The numbers that follow are not calculations or measurements: all are machine-learned estimates of what the specified method would give. Some random noise has been added.

Using ML-predicted r2SCAN, we find that the segregation energy per atom (most stable interface position minus a position inside the semiconductor) for Ga substituting for Ge where Na (bcc) meets Ge(111) (remark: an idealized interface) is -0.2 eV.
For the C-on-Ge substitution placed at the Sc5Si3-on-Ge(100) interface (remark: an idealized interface), the dopant segregation energy (best interface site relative to the semiconductor interior, negative if the interface is preferred) expected from ML-predicted r2SCAN is about -1.4 eV.
Checked the ML-predicted r2SCAN segregation energy per atom (most stable interface position minus a position inside the semiconductor) for a single N atom replacing Ge at the boundary between Ge(100) and a film of Cd (remark: an idealized interface) and got -1.02 eV.
The bulk-to-interface transfer energy (dopant energy at the best interface site minus that in the semiconductor) that ML-predicted r2SCAN assigns to a single H interstitial where NiAs2 (relaxed from COD 9012572) meets Si(100) (remark: an idealized interface) is about -1.0 eV.
According to ML-predicted r2SCAN, the dopant segregation energy (best interface site relative to the semiconductor interior, negative if the interface is preferred) for B substituting for Ge placed at the Ru2Si-on-Ge(110) interface (remark: an idealized interface) equals -0.8 eV.
Next is the Ni interstitial in the interfacial region of Lu0.8Ti0.2O1.6/Si(100) (remark: an idealized interface; a learned potential made the glass), where ML-predicted r2SCAN puts the solute segregation energy (energy with the dopant at its preferred interface site less that with it in the semiconductor) at 0.2 eV.
For a system consisting of the Mn interstitial at the SiGe(100) face beneath a layer of Rh2Ge (Co2Si type) (remark: an idealized interface), the ML-predicted r2SCAN segregation energy per dopant atom is -2.0 eV.
Evaluating the segregation energy (dopant energy at the best interface site minus that inside the semiconductor) for a single Cl interstitial at the interface of TiAl on Si(111) (remark: an idealized interface) with ML-predicted r2SCAN gives -2.6 eV.
For RhSi on Si(100) with the B interstitial at the interface (remark: an idealized interface), the minimum segregation energy (interface minus semiconductor interior, at the most favourable site) expected from ML-predicted r2SCAN is -4.0 eV.
